Surrogate-model predictions

* monoclinic HfO2, complex of Li replacing a Hf atom and interstitial F: ML-predicted HSE06 (remark: shallow levels aren't counted) CBM-referenced depth of ε(-1/-2) 4.26 eV
* α-Al2O3, 1NN complex of the Fe interstitial with the H interstitial: ML-HSE06 (remark: shallow levels aren't counted) ε(+4/+3) measured down from the conduction band edge 7.07 eV